Surrogate-model predictions

We ran estimated HSE06 on N on O's site next to S on O's site in polar orthorhombic HfO2 (remark: shallow levels aren't counted) and found that its transition level above valence band (-1/-3) is 5.99 eV.